Values estimated by a neural network for materials that may not exist (not calculations)

Crystal; Symmetry; Theory; Result
monoclinic Cd2SiTe4Au; P2_1/c, #14; ML-r2SCAN and r2SCAN+rVV10; static dielectric constant κ 12.7
Cd(0001)/KCl(110); -; ML-r2SCAN+rVV10 with HSE06 band edges; electron barrier height 2.63 eV